Estimated by a model fitted to DFT

With estimated r²SCAN+rVV10, we obtain for I4/mcm Mo2B(001) on I-4 Cu2ZnSnS4(100) (remark: this method failed a lab check: work of separation) a work of separation W_sep of 3.09 J m-2. Calculations on rhombohedral RbTmO2(0001) deposited on zinc-blende ZnTe(110) with estimated r²SCAN+rVV10 yield a work of separation W_sep of 0.24 J m-2. With estimated r²SCAN+rVV10, we obtain for cubic CsPbCl3(110) deposited on tetragonal CuInS2(110) a work of separation W_sep of 0.41 J m-2. Calculations on fcc Co(110) deposited on hexagonal Ta4AlC3(0001) with estimated r²SCAN+rVV10 yield a work of separation W_sep of 4.67 J m-2. Calculations on Mo(110) on SrHfO3(001) (orthorhombic perovskite structure) with estimated r²SCAN+rVV10 (remark: this method failed a lab check: a work of adhesion's change between two substrates) yield a work of separation W_sep of 1.94 J m-2. Calculations on Pm-3m FeNi3(111) on P3121 AlAsO4(0001) with estimated r²SCAN+rVV10 (remark: this method failed a lab check: work of separation) yield a work of separation W_sep of 1.44 J m-2. With estimated r²SCAN+rVV10, we obtain for tetragonal AuI(001) deposited on rhombohedral Sb2Te2Se(0001) a work of separation W_sep of 0.22 J m-2. With estimated r²SCAN+rVV10, we obtain for cubic LuS(100) deposited on tetragonal YSi2(001) a work of separation W_sep of 1.87 J m-2. Calculations on orthorhombic Nb2B3(111) deposited on trigonal CaI2(0001) with estimated r²SCAN+rVV10 (remark: this method failed a lab check: work of separation) yield a work of separation W_sep of 0.38 J m-2. Calculations on P213 PtAl(110) on P6222 NbGe2(10-10) with estimated r²SCAN+rVV10 yield a work of separation W_sep of 3.39 J m-2. Calculations on rhombohedral Ti2O3(0001) deposited on rhombohedral PdCoO2(0001) with estimated r²SCAN+rVV10 yield a work of separation W_sep of 5.31 J m-2. With estimated r²SCAN+rVV10, we obtain for hexagonal YGa2(11-20) deposited on bcc Cr(110) a work of separation W_sep of 3.03 J m-2. With estimated r²SCAN+rVV10, we obtain for V(110) in contact with antifluorite-type Li2O(111) (remark: this method failed a lab check: a work of adhesion's change between two substrates) a work of separation W_sep of 0.75 J m-2. With estimated r²SCAN+rVV10, we obtain for 413 MAX phase AlTi4N3(0001) deposited on orthorhombic Cu2GeTe3(010) a work of separation W_sep of 2.68 J m-2. With estimated r²SCAN+rVV10, we obtain for tetragonal MnPd(001) deposited on cubic CoSi2(110) a work of separation W_sep of 3.51 J m-2. With estimated r²SCAN+rVV10, we obtain for cubic LaCd(111) deposited on orthorhombic K2PtS2(001) (remark: this method failed a lab check: work of separation) a work of separation W_sep of 0.89 J m-2.